Machine-learning estimates, not calculations

Calculations on Pm-3m ThRh3(100) on Fm-3m Co2FeAl(110) with ML-r2SCAN+rVV10 yield a W_sep of 4.47 J/m^2. With ML-r2SCAN+rVV10, we obtain for the tetragonal FePt(101)/orthorhombic CrSBr(001) interface (remark: this method failed a lab check: work of separation) a W_sep of 0.32 J/m^2.